Learned estimates of DFT results for possibly hypothetical materials

When C49 HfGe₂ (010) on cubic PbTiO₃ (100) is calculated with ML-r2SCAN+rVV10 (remark: this method failed a lab check), the work of separation is 2.2 J/m².
We ran ML-r²SCAN on a-SiO₂/(Mo,Ta)Ox/a-HfO₂ (Mo:Ta = 75:25 in the interlayer) (remark: a learned potential made the glass; this method failed a lab check; the HfO2 is largely crystalline) and found that its threshold shift is -0.27 V.
When GaHgAgSe₃ (space group Cm) is calculated with ML-r2SCAN+rVV10, without spin-orbit coupling, over all directions, the mean electron mass is 0.07 electron masses.
We ran ML-r²SCAN on the O–Te antisite pair in Ta₂Te₄O₁₃ (space group Pc) (charge: 0) and found that its energy to exchange two nearby atoms is 6.3 eV.
We ran ML-r2SCAN+rVV10 on P63mc ZnO(11-20) on Fm-3m SrTe(100) (remark: this method failed a lab check) and found that its work of separation is 0.8 J/m².
When amorphous Se oxynitride with 37% N is calculated with an ML model of a learned potential, the density is 3.7 g/cm³.
We ran ML-r2SCAN+rVV10 on trigonal Sc₂C (0001) on face-centered cubic Pd (111) (remark: this method failed a lab check) and found that its work of separation is 4.7 J/m².
When SrBi₂O₆W (space group R3) is calculated with ML-HSE06, the estimated band gap is 1.1 eV.
When amorphous yttrium-germanium-selenium (5 at.% Y, 27 at.% Ge and 68 at.% Se) is calculated with ML-r2SCAN+rVV10 (remark: a learned potential made the glass), the formation energy is -0.3 eV/atom.
We ran ML-r²SCAN on Pt₃Co in contact with a-HfSiO₄, interfacial oxygen 4.5 nm⁻² (remark: a learned potential made the glass) and found that its unrelaxed work of separation is 1.2 J/m².
We ran ML-r²SCAN on a-P-Pb-W-Ge-O (cation ratio P:Pb:W:Ge = 37:36:13:14) (remark: a learned potential made the glass) and found that its static dielectric constant is 13.
When the (112̄0) surface plane of CdHgK₄AsP (space group R3m) is calculated with ML-r²SCAN, the ionization potential is 2.4 eV.
When the (001) surface of MgSi3 (space group I4/mmm) is calculated with ML-r²SCAN, the work function is 4.0 eV.
We ran ML-r2SCAN+U+rVV10 on CoBiRbCl₆ (space group P4₂/m) and found that its hole mass is 9 m_e.
We ran ML-r2SCAN with HSE06 band edges on Ti substituting for B (TiB) in YGeBO₅ (space group Pnma) (in the growth that favours it most) (remark: further charges may be stable) and found that its formation energy with Fermi level in mid gap is 0.8 eV.
When Fm-3m PbS(110) on F-43m LiAlGe(110) is calculated with ML-r2SCAN+rVV10 (remark: this method failed a lab check), the work of separation is 1.3 J/m².